Surrogate-model predictions for known or invented materials:

Formula, Theory, Remark, Result
Ge/Al0.3125Ga0.6875As0.1875P0.8125 on Sn(110), ML-HSE06 with spin–orbit coupling, this method failed a lab check, ΔE_v (Ge relative to Al0.3125Ga0.6875As0.1875P0.8125) 0.8 eV
"interface of In0.1875Al0.125Ga0.6875N with GaN, coherently strained to (0001)-oriented GaN", ML-HSE06 with spin–orbit coupling, this method failed a lab check, ΔE_v (In0.1875Al0.125Ga0.6875N relative to GaN) 0.1 eV
"interface of InxGa1−xSb (x = 0.1875) with In0.125Al0.4375Ga0.4375Sb, coherently strained to (001)-oriented InP", ML-HSE06 with spin–orbit coupling, this method failed a lab check, ΔE_v (In0.1875Ga0.8125Sb relative to In0.125Al0.4375Ga0.4375Sb) 0.2 eV
"interface of InP with Hg0.125Mg0.875S0.375Se0.625, coherently strained to (001)-oriented CdS", ML-HSE06 with spin–orbit coupling, this method failed a lab check, ΔE_v (InP relative to Hg0.125Mg0.875S0.375Se0.625) 1.1 eV
"interface of AlAs with Al0.75Ga0.25As0.875P0.125, coherently strained to (110)-oriented GaAs", ML-HSE06 with spin–orbit coupling, this method failed a lab check, ΔE_v (AlAs relative to Al0.75Ga0.25As0.875P0.125) -0.1 eV
In0.9375Al0.0625P/GaAs0.0625Sb0.9375 on InP(001), ML-HSE06 with spin–orbit coupling, this method failed a lab check, ΔE_v (In0.9375Al0.0625P relative to GaAs0.0625Sb0.9375) -1.2 eV
"interface of AlAs1−xPx (x = 0.625) with In0.8125Al0.0625Ga0.125P, coherently strained to (001)-oriented Al0.9375Ga0.0625As", ML-HSE06 with spin–orbit coupling, this method failed a lab check, ΔE_v (AlAs0.375P0.625 relative to In0.8125Al0.0625Ga0.125P) -0.3 eV
"interface of GaAs1−xSbx (x = 0.375) with AlAs1−xPx (x = 0.25), coherently strained to (001)-oriented InAs", ML-HSE06 with spin–orbit coupling, this method failed a lab check, ΔE_v (GaAs0.625Sb0.375 relative to AlAs0.75P0.25) 0.7 eV
"interface of Si1−xGex (x = 0.0625) with Si1−xGex (x = 0.75), coherently strained to (001)-oriented Ge", ML-HSE06 with spin–orbit coupling, this method failed a lab check, ΔE_v (Si0.9375Ge0.0625 relative to Si0.25Ge0.75) -0.3 eV
In0.0625Al0.9375As0.3125P0.6875/GaAs on In0.25Al0.75As(001), ML-HSE06 with spin–orbit coupling, this method failed a lab check, ΔE_v (In0.0625Al0.9375As0.3125P0.6875 relative to GaAs) -0.7 eV
"interface of GaP with InxAl1−xP (x = 0.125), coherently strained to (001)-oriented GaAs", ML-HSE06 with spin–orbit coupling, this method failed a lab check, ΔE_v (GaP relative to In0.125Al0.875P) 0.6 eV
"interface of GaAs1−xPx (x = 0.1875) with Al0.25Ga0.75As0.75Sb0.25, coherently strained to (001)-oriented Si0.15625Ge0.84375", ML-HSE06 with spin–orbit coupling, this method failed a lab check, ΔE_v (GaAs0.8125P0.1875 relative to Al0.25Ga0.75As0.75Sb0.25) -0.3 eV
"interface of MgS1−xTex (x = 0.25) with HgxCd1−xS (x = 0.0625), coherently strained to (001)-oriented GaAs0.625Sb0.375", ML-HSE06 with spin–orbit coupling, this method failed a lab check, ΔE_v (MgS0.75Te0.25 relative to Hg0.0625Cd0.9375S) 0.4 eV
"interface of In0.0625Al0.9375As0.5P0.5 with AlAs1−xPx (x = 0.125), coherently strained to (001)-oriented GaAs", ML-HSE06 with spin–orbit coupling, this method failed a lab check, ΔE_v (In0.0625Al0.9375As0.5P0.5 relative to AlAs0.875P0.125) -0.1 eV
"interface of InxGa1−xN (x = 0.125) with In0.3125Al0.5625Ga0.125N, coherently strained to (0001)-oriented GaN", ML-HSE06 with spin–orbit coupling, this method failed a lab check, ΔE_v (In0.125Ga0.875N relative to In0.3125Al0.5625Ga0.125N) 0.1 eV
"interface of ZnxCd1−xSe (x = 0.25) with GaSb, coherently strained to (001)-oriented GaSb", ML-HSE06 with spin–orbit coupling, this method failed a lab check, ΔE_v (Zn0.25Cd0.75Se relative to GaSb) -1.4 eV
"interface of GaP with InxAl1−xP (x = 0.25), coherently strained to (001)-oriented GaAs", ML-HSE06 with spin–orbit coupling, this method failed a lab check, ΔE_v (GaP relative to In0.25Al0.75P) 0.5 eV
"interface of ZnS0.375Se0.3125Te0.3125 with In0.125Ga0.875As0.5Sb0.5, coherently strained to (001)-oriented InP", ML-HSE06 with spin–orbit coupling, this method failed a lab check, ΔE_v (ZnS0.375Se0.3125Te0.3125 relative to In0.125Ga0.875As0.5Sb0.5) -0.9 eV
In0.8125Ga0.1875P/In0.25Al0.6875Ga0.0625As on In0.375Al0.625As(001), ML-HSE06 with spin–orbit coupling, this method failed a lab check, ΔE_v (In0.8125Ga0.1875P relative to In0.25Al0.6875Ga0.0625As) -0.1 eV
"interface of AlSb with In0.4375Ga0.5625As0.0625Sb0.9375, coherently strained to (001)-oriented InAs0.75P0.25", ML-HSE06 with spin–orbit coupling, this method failed a lab check, ΔE_v (AlSb relative to In0.4375Ga0.5625As0.0625Sb0.9375) -0.5 eV
"interface of Hg0.1875Zn0.8125S0.125Te0.875 with In0.3125Al0.6875As0.1875Sb0.8125, coherently strained to (001)-oriented InP", ML-HSE06 with spin–orbit coupling, this method failed a lab check, ΔE_v (Hg0.1875Zn0.8125S0.125Te0.875 relative to In0.3125Al0.6875As0.1875Sb0.8125) -0.4 eV
"interface of InAs1−xSbx (x = 0.125) with ZnSe1−xTex (x = 0.9375), coherently strained to (001)-oriented InP", ML-HSE06 with spin–orbit coupling, this method failed a lab check, ΔE_v (InAs0.875Sb0.125 relative to ZnSe0.0625Te0.9375) 0.3 eV
"interface of Si1−xGex (x = 0.78125) with Si1−xGex (x = 0.875), coherently strained to (001)-oriented Si0.75Ge0.25", ML-HSE06 with spin–orbit coupling, this method failed a lab check, ΔE_v (Si0.21875Ge0.78125 relative to Si0.125Ge0.875) -0.1 eV
GaAs0.5625Sb0.4375/Al0.5Ga0.5As on In0.625Al0.375As(001), ML-HSE06 with spin–orbit coupling, this method failed a lab check, ΔE_v (GaAs0.5625Sb0.4375 relative to Al0.5Ga0.5As) 0.5 eV
"interface of MgxZn1−xO (x = 0.1875) with InxAl1−xN (x = 0.0625), coherently strained to (0001)-oriented Al0.1875Ga0.8125N", ML-HSE06 with spin–orbit coupling, this method failed a lab check, ΔE_v (Mg0.1875Zn0.8125O relative to In0.0625Al0.9375N) 0.5 eV
"interface of AlP with ZnTe, coherently strained to (001)-oriented Al0.5Ga0.5As0.25Sb0.75", ML-HSE06 with spin–orbit coupling, this method failed a lab check, ΔE_v (AlP relative to ZnTe) -0.4 eV
"interface of InAs with GaAs1−xSbx (x = 0.4375), coherently strained to (001)-oriented In0.375Al0.625As", ML-HSE06 with spin–orbit coupling, this method failed a lab check, ΔE_v (InAs relative to GaAs0.5625Sb0.4375) -0.2 eV
"interface of In0.1875Ga0.8125As0.3125Sb0.6875 with InxGa1−xSb (x = 0.0625), coherently strained to (001)-oriented InAs", ML-HSE06 with spin–orbit coupling, this method failed a lab check, ΔE_v (In0.1875Ga0.8125As0.3125Sb0.6875 relative to In0.0625Ga0.9375Sb) -0.1 eV
"interface of In0.75Ga0.25As0.6875P0.3125 with Al0.3125Ga0.6875As0.625P0.375, coherently strained to (110)-oriented InP", ML-HSE06 with spin–orbit coupling, this method failed a lab check, ΔE_v (In0.75Ga0.25As0.6875P0.3125 relative to Al0.3125Ga0.6875As0.625P0.375) 0.0 eV
"interface of InxGa1−xAs (x = 0.0625) with GaAs, coherently strained to (001)-oriented In0.25Al0.75As", ML-HSE06 with spin–orbit coupling, this method failed a lab check, ΔE_v (In0.0625Ga0.9375As relative to GaAs) 0.0 eV
"interface of InxAl1−xP (x = 0.625) with Si1−xGex (x = 0.875), coherently strained to (110)-oriented GaAs", ML-HSE06 with spin–orbit coupling, this method failed a lab check, ΔE_v (In0.625Al0.375P relative to Si0.125Ge0.875) -1.1 eV
"interface of GaAs1−xSbx (x = 0.4375) with In0.125Ga0.875As0.625P0.375, coherently strained to (001)-oriented In0.25Al0.75As", ML-HSE06 with spin–orbit coupling, this method failed a lab check, ΔE_v (GaAs0.5625Sb0.4375 relative to In0.125Ga0.875As0.625P0.375) 0.5 eV